Surrogate-model predictions

compound  functional  remark  result
ScAl$_{3}$ (110) [Pm-3m] grown on K$_{2}$PdCl$_{6}$ (110) [Fm-3m]  surrogate r2SCAN+rVV10  this method failed a lab check: work of separation  work of interfacial separation 2.05 J/m²
NiF$_{2}$ (100) [P4$_{2}$/mnm] grown on GeS (100) [Pnma]  surrogate r2SCAN+rVV10  -  work of interfacial separation 0.34 J/m²
Cu$_{2}$HgGeS$_{4}$ (110) [I-42m] grown on ZrSe$_{3}$ (001) [P2$_{1}$/m]  surrogate r2SCAN+rVV10  -  work of interfacial separation 0.33 J/m²
Pm-3n Mo3Ga(100) on R-3m NaLuS2(10-14)  surrogate r2SCAN+rVV10  this method failed a lab check: work of separation  work of interfacial separation 1.32 J/m²
MoSi$_{2}$ (001) [I4/mmm] grown on Sn (110) [I4$_{1}$/amd]  surrogate r2SCAN+rVV10  -  work of interfacial separation 1.64 J/m²
TiAl (110) [P4/mmm] grown on Ti (10-11) [P6$_{3}$/mmc]  surrogate r2SCAN+rVV10  -  work of interfacial separation 3.93 J/m²
Fe (110) [Im-3m] grown on GeO$_{2}$ (10-11) [P3$_{1}$21]  surrogate r2SCAN+rVV10  this method failed a lab check: work of separation  work of interfacial separation 2.08 J/m²
FeNi$_{3}$ (111) [Pm-3m] grown on Si (111) [Fd-3m]  surrogate r2SCAN+rVV10  this method failed a lab check: work of separation  work of interfacial separation 3.52 J/m²
Pm-3m HfRu(111) on Pm-3m Ba3SnO(111)  surrogate r2SCAN+rVV10  -  work of interfacial separation 2.38 J/m²
Cr (110) coating on Re-terminated ReB$_{2}$ (0001) (rhenium diboride type)  surrogate r2SCAN+rVV10  this method has passed no lab check, and failed one on pairs that react  work of separation (WoS) 5.43 J/m²
NiSb (10-11) [P6$_{3}$/mmc] grown on PdCoO$_{2}$ (01-12) [R-3m]  surrogate r2SCAN+rVV10  -  work of interfacial separation 1.95 J/m²
TaTe$_{2}$ (20-1) [C2/m] grown on BaGeF$_{6}$ (01-12) [R-3m]  surrogate r2SCAN+rVV10  this method failed a lab check: work of separation  work of interfacial separation 0.22 J/m²
TiAl$_{3}$ (101) [I4/mmm] grown on Tm (0001) [P6$_{3}$/mmc]  surrogate r2SCAN+rVV10  -  work of interfacial separation 2.93 J/m²
CaAg (111) [Cmcm] grown on TiAlN$_{2}$ (001) [P4/mmm] [rock salt (100)]  surrogate r2SCAN+rVV10  -  work of interfacial separation 1.19 J/m²
CaF$_{2}$ (111) [Fm-3m] grown on Th$_{3}$N$_{4}$ (0001) [R-3m]  surrogate r2SCAN+rVV10  -  work of interfacial separation 1.43 J/m²
P41212 TeO2(101) on P63/m LaBr3(11-20)  surrogate r2SCAN+rVV10  -  work of interfacial separation 0.2 J/m²
P63/mmc AuSn(0001) on R-3m Sb2Te3(0001)  surrogate r2SCAN+rVV10  this method failed a lab check: work of separation  work of interfacial separation 0.95 J/m²
TaS$_{2}$ (0001) [P6$_{3}$/mmc] grown on Rb$_{2}$P$_{3}$ (001) [Fmmm]  surrogate r2SCAN+rVV10  this method failed a lab check: work of separation  work of interfacial separation 0.56 J/m²
Zr (0001) [P6$_{3}$/mmc] grown on YCu$_{5}$ (10-10) [P6/mmm]  surrogate r2SCAN+rVV10  -  work of interfacial separation 3.3 J/m²
Pd$_{4}$Se (001) [P-42$_{1}$c] grown on MnIr (112) [P4/mmm]  surrogate r2SCAN+rVV10  -  work of interfacial separation 3.98 J/m²
P6222 NbSi2(10-11) on Fm-3m Al(110)  surrogate r2SCAN+rVV10  -  work of interfacial separation 2.48 J/m²
Pd (111) [Fm-3m] grown on MoP$_{2}$ (010) [Cmc2$_{1}$]  surrogate r2SCAN+rVV10  -  work of interfacial separation 3.09 J/m²
Ag (110) [Fm-3m] grown on BaCu$_{2}$Se$_{2}$ (100) [Pnma]  surrogate r2SCAN+rVV10  this method failed a lab check: work of separation  work of interfacial separation 1.54 J/m²
VN (100) [Fm-3m] grown on Mo$_{3}$B$_{2}$ (201) [P4/mbm]  surrogate r2SCAN+rVV10  -  work of interfacial separation 2.67 J/m²